Rough figures, taken from calculations and perturbed at random

CaF2 [Fm-3m], vacancy of F next to a vacancy of F by approximate hybrid DFT (HSE06) -> association energy ((V_F–V_F)[+1] formed from V_F[0] + V_F[+1], positive = bound) 0.56 eV
monoclinic ZrO₂ [P2₁/c], complex of a substitutional Ti impurity at the Zr site and a substitutional F impurity at the O site by approximate hybrid DFT (HSE06) -> association energy ((F_O–Ti_Zr)[0] formed from F_O[+1] + Ti_Zr[−1], positive = bound) 0.95 eV
TiO₂ [P4₂/mnm], Sc–vacancy pair moving on the Ti sublattice, rutile, q = -5 by approximate DFT (r2SCAN) (remark: The guest and the vacancy have formal charges of one sign, so they may repel, and be kept together only by the definition) -> migration barrier for 3D percolation 2.2 eV
TaN [P-6m2], O migration by the interstitial mechanism, WC-type by approximate DFT (r2SCAN) (remark: In r2SCAN a form with the displaced host atom further from the guest, or the host further rearranged, lies up to 2.0 eV below the lowest compact form) -> E_m along [0 0 1] 4.2 eV
polar orthorhombic HfO₂ [Pca2₁], complex of a substitutional Ti impurity at the Hf site and a substitutional Al impurity at the Hf site by approximate hybrid DFT (HSE06) (remark: Al_Hf–Ti_Hf(-8) may not be converged; some electrons of Al_Hf–Ti_Hf(-8) may be the host's own) -> trap depth E_c − E_t (−3/−8) 0.17 eV
wurtzite AlN, complex of the N self-interstitial and a substitutional Hf impurity at the Al site by approximate hybrid DFT (HSE06) -> trap level E_t − E_v (0/−2) 3.99 eV
HfSiO₄ [I4₁/amd], N–vacancy pair moving on the O sublattice, zircon-type, q = +1 by approximate hybrid DFT (HSE06) (remark: In r2SCAN a form with the empty site further from the guest, or the host further rearranged, lies up to 0.4 eV below the lowest compact form) -> E_m along [1 0 0] 2.21 eV
α-GaN, complex of a substitutional Zn impurity at the Ga site and a substitutional C impurity at the N site by approximate hybrid DFT (HSE06) -> trap level E_t − E_v (−1/−2) 1.93 eV
zinc blende GaAs, complex of a substitutional N impurity at the As site and a Ga-on-As antisite by approximate hybrid DFT (HSE06) -> association energy (neutral defects, positive = bound) 0.25 eV
hexagonal La2O3 [P-3m1], Si on La's site next to Sr on La's site by approximate hybrid DFT (HSE06) (remark: the host may rearrange around Si_La–Sr_La(+2); the host may rearrange around Sr_La(+1)) -> association energy (Fermi level at the host's own trapped hole's level, positive = bound) 0.95 eV
TiC [Fm-3m], Mg–vacancy pair moving on the Ti sublattice, rock-salt by approximate DFT (r2SCAN) (remark: The search reached its limit of time before it had tried every likely hop, so a lower path is likelier than usual; In r2SCAN the search met a form with two or more host atoms on other elements' sites, 3.7 eV under the path's top; The C atoms round a vacancy of Ti can bond to each other in many ways, of which a search meets only some) -> migration barrier for 3D percolation 5.97 eV
Cu₂O [Pn-3m], interstitial Sn diffusion, cuprite, q = +2 by approximate hybrid DFT (HSE06) -> migration barrier for 3D percolation 0.6 eV
Si₂N₂O [Cmc2₁], complex of a N-on-O antisite and a N-on-O antisite by approximate hybrid DFT (HSE06) -> association energy ((N_O–N_O)[+1] formed from N_O[0] + N_O[+1], positive = bound) 1.86 eV
alpha-Al₂O₃ [R-3c], complex of the O self-interstitial and a substitutional Cl impurity at the O site by approximate hybrid DFT (HSE06) -> association energy (Fermi energy at mid-gap, positive = bound) 0.71 eV
zinc blende InP, complex of a substitutional Cd impurity at the In site and a substitutional Be impurity at the In site by approximate hybrid DFT (HSE06) (remark: the host may rearrange around Be_In–Cd_In(0)) -> association energy (neutral defects, positive = bound) 0.25 eV
MgO [Fm-3m], complex of a substitutional Sc impurity at the Mg site and a substitutional Ga impurity at the Mg site by approximate hybrid DFT (HSE06) -> association energy (neutral defects, positive = bound) 1.17 eV